PTi$_{2}$N$_{3}$ (103) (Immm) by ML-DFT (r2SCAN) → E$_{vac}$ − E$_{F}$ 4.02 eV